Machine-learning estimates, not calculations

Compound	Symmetry	System	Method	Remark	Result
4H-SiC	P63mc, hexagonal	Ni at an interstitial site next to Si on the C site	estimated HSE06 hybrid DFT	shallow levels aren't counted	transition level above valence band (+2/+1) 0.65 eV
HfO2	Pca21, orthorhombic	La-for-Hf substitution next to a Fe-for-Hf substitution	ML-estimated HSE06 hybrid DFT	shallow levels aren't counted	transition level below conduction band (-1/-2) 4.42 eV